# Predictions of a model fitted to DFT

[ML-DFT-r2SCAN] In2Ge3N4 (C2/m): ΔHf = 0.04 eV atom⁻¹
[ML-DFT-r2SCAN] a-Ca39Zr4Si29B28 (at.%) (remark: a learned potential made the glass; the modulus is about 15% above a fully relaxed glass's): Young's modulus = 54 GPa
[an ML model of a learned potential] amorphous Si75Al13Sr9Sc3 oxide: mass density = 2.49 g/cc
[ML-DFT-r2SCAN] Ca2PtAu(0 0 1) slab (Amm2): OH adsorption energy (r2SCAN) = -1.71 eV
[ML-r²SCAN+rVV10 with HSE06 band edges] K5AuP2 (P63/mmc), Ba on Au's site, in the growth that favours it most (remark: further charges may be stable): defect formation energy at mid-gap = 1.73 eV
[ML-DFT-r2SCAN] RbSrVO4 (Pnma): mh = 4.4 m₀
[ML-DFT-HSE06] LiPd3O6 (Cmmm): predicted bandgap = 0.06 eV
[ML-r²SCAN with HSE06 band edges] AgMg2AlS4 (Cmmm), Mg_S, optimal growth conditions for forming the defect (remark: further charges may be stable): defect formation energy at mid-gap = 4.08 eV